Crystal; Symmetry; Theory; Remark; Result
Si0.25Ge0.75/Cd0.6875Mg0.3125S heterojunction grown on Si0.75Ge0.25(001); -; ML-HSE06 with spin–orbit coupling; this method failed a lab check; hole barrier from the first layer into the second 2.0 eV
Be2H2Se; Pmma; ML-r²SCAN+rVV10; -; electron effective mass 0.5 electron masses